Values estimated by a neural network for materials that may not exist (not simulated directly)

Zr$_{5}$Zn$_{5}$Ga$_{2}$ (C2/m, No. 12)
functional: ML-r²SCAN
product of bulk resistivity and mean free path (ρ$_{0λ}$) along the optimal axis: 17.7 ×10⁻¹⁶ Ω m²

Ta$_{6}$Ti$_{9}$Be$_{3}$TcMo$_{3}$ (Imm2, No. 44)
functional: ML-r²SCAN
product of bulk resistivity and mean free path (ρ$_{0λ}$) along the optimal axis: 12.3 ×10⁻¹⁶ Ω m²

Ca9La3Pd4Ru8 (Amm2)
functional: ML-r²SCAN
product of bulk resistivity and mean free path (ρ$_{0λ}$) along the optimal axis: 19.5 ×10⁻¹⁶ Ω m²

N$_{4}$Rh (I4/m, No. 87)
functional: ML-r²SCAN
product of bulk resistivity and mean free path (ρ$_{0λ}$) along the optimal axis: 14.8 ×10⁻¹⁶ Ω m²

Ce$_{3}$Pd$_{11}$B$_{4}$ (P6/mmm, No. 191)
functional: ML-r²SCAN
product of bulk resistivity and mean free path (ρ$_{0λ}$) along the optimal axis: 16.0 ×10⁻¹⁶ Ω m²

Y$_{3}$Au$_{2}$In$_{2}$ (C2/m, No. 12)
functional: ML-r²SCAN
product of bulk resistivity and mean free path (ρ$_{0λ}$) along the optimal axis: 14.3 ×10⁻¹⁶ Ω m²

Y$_{4}$TiMn$_{4}$P$_{8}$W$_{3}$ (P4/mmm, No. 123)
functional: ML-r²SCAN
product of bulk resistivity and mean free path (ρ$_{0λ}$) along the optimal axis: 23.9 ×10⁻¹⁶ Ω m²

Zr$_{2}$BS (Cmmm, No. 65)
functional: ML-r²SCAN
product of bulk resistivity and mean free path (ρ$_{0λ}$) along the optimal axis: 11.3 ×10⁻¹⁶ Ω m²

Hf$_{2}$ZnTe (Cmcm, No. 63)
functional: ML-r²SCAN+rVV10
product of bulk resistivity and mean free path (ρ$_{0λ}$) along the optimal axis: 17.8 ×10⁻¹⁶ Ω m²

Sc$_{5}$IrRu$_{6}$ (Immm, No. 71)
functional: ML-r²SCAN
product of bulk resistivity and mean free path (ρ$_{0λ}$) along the optimal axis: 7.8 ×10⁻¹⁶ Ω m²

CaV5As2 (Pca21)
functional: ML-r²SCAN
product of bulk resistivity and mean free path (ρ$_{0λ}$) along the optimal axis: 22.4 ×10⁻¹⁶ Ω m²

In2Mg3 (Immm)
functional: ML-r²SCAN
product of bulk resistivity and mean free path (ρ$_{0λ}$) along the optimal axis: 9.3 ×10⁻¹⁶ Ω m²

Ba6HfPdAg2 (P21/c)
functional: ML-r²SCAN
product of bulk resistivity and mean free path (ρ$_{0λ}$) along the optimal axis: 48.8 ×10⁻¹⁶ Ω m²

Nb$_{2}$GeTe$_{5}$ (C2/m, No. 12)
functional: ML-r²SCAN+rVV10
product of bulk resistivity and mean free path (ρ$_{0λ}$) along the optimal axis: 31.9 ×10⁻¹⁶ Ω m²

SrZnGe (P-6m2, No. 187)
functional: ML-r²SCAN
product of bulk resistivity and mean free path (ρ$_{0λ}$) along the optimal axis: 28.6 ×10⁻¹⁶ Ω m²

Sr$_{2}$CaAg$_{3}$As$_{4}$ (P-4m2, No. 115)
functional: ML-r²SCAN
product of bulk resistivity and mean free path (ρ$_{0λ}$) along the optimal axis: 21.3 ×10⁻¹⁶ Ω m²

Ti2Ta3Al3 (Pmmm)
functional: ML-r²SCAN
product of bulk resistivity and mean free path (ρ$_{0λ}$) along the optimal axis: 12.7 ×10⁻¹⁶ Ω m²

AuSnMg$_{2}$ (R3m, No. 160)
functional: ML-r²SCAN
product of bulk resistivity and mean free path (ρ$_{0λ}$) along the optimal axis: 12.7 ×10⁻¹⁶ Ω m²

Y$_{2}$Mg$_{9}$In$_{43}$Cu$_{2}$ (P4/mmm, No. 123)
functional: ML-r²SCAN
product of bulk resistivity and mean free path (ρ$_{0λ}$) along the optimal axis: 13.4 ×10⁻¹⁶ Ω m²

Ni$_{5}$Au$_{2}$Al (P2/m, No. 10)
functional: ML-r²SCAN
product of bulk resistivity and mean free path (ρ$_{0λ}$) along the optimal axis: 9.6 ×10⁻¹⁶ Ω m²

SnCr$_{4}$Se$_{8}$ (R-3m, No. 166)
functional: ML-r²SCAN
product of bulk resistivity and mean free path (ρ$_{0λ}$) along the optimal axis: 38.8 ×10⁻¹⁶ Ω m²

YNiGa$_{2}$Al$_{2}$ (Cmcm, No. 63)
functional: ML-r²SCAN
product of bulk resistivity and mean free path (ρ$_{0λ}$) along the optimal axis: 13.0 ×10⁻¹⁶ Ω m²

CaPd$_{4}$RuSi$_{2}$ (R-3m, No. 166)
functional: ML-r²SCAN
product of bulk resistivity and mean free path (ρ$_{0λ}$) along the optimal axis: 11.9 ×10⁻¹⁶ Ω m²

Y5AsSe4 (Immm)
functional: ML-r²SCAN
product of bulk resistivity and mean free path (ρ$_{0λ}$) along the optimal axis: 12.1 ×10⁻¹⁶ Ω m²

YAu$_{2}$Ga$_{2}$ (P4/nmm, No. 129)
functional: ML-r²SCAN
product of bulk resistivity and mean free path (ρ$_{0λ}$) along the optimal axis: 11.0 ×10⁻¹⁶ Ω m²

SrIn2Co2 (I4/mmm)
functional: ML-r²SCAN
product of bulk resistivity and mean free path (ρ$_{0λ}$) along the optimal axis: 31.1 ×10⁻¹⁶ Ω m²

PtInSb (P21/c)
functional: ML-r²SCAN
product of bulk resistivity and mean free path (ρ$_{0λ}$) along the optimal axis: 14.8 ×10⁻¹⁶ Ω m²

Hf$_{2}$Ti$_{2}$SnC$_{3}$ (P1, No. 1)
functional: ML-r²SCAN
product of bulk resistivity and mean free path (ρ$_{0λ}$) along the optimal axis: 15.0 ×10⁻¹⁶ Ω m²

La$_{6}$NiAs$_{2}$ (P-62m, No. 189)
functional: ML-r²SCAN+rVV10
product of bulk resistivity and mean free path (ρ$_{0λ}$) along the optimal axis: 24.2 ×10⁻¹⁶ Ω m²

CoAgGeMo$_{2}$ (C2/m, No. 12)
functional: ML-r²SCAN
product of bulk resistivity and mean free path (ρ$_{0λ}$) along the optimal axis: 14.5 ×10⁻¹⁶ Ω m²

Fe$_{8}$Ag$_{2}$GeRh$_{9}$ (P-62m, No. 189)
functional: ML-r²SCAN
product of bulk resistivity and mean free path (ρ$_{0λ}$) along the optimal axis: 13.8 ×10⁻¹⁶ Ω m²

Sc$_{3}$NiAl$_{3}$Ge$_{2}$ (P-62m, No. 189)
functional: ML-r²SCAN
product of bulk resistivity and mean free path (ρ$_{0λ}$) along the optimal axis: 17.2 ×10⁻¹⁶ Ω m²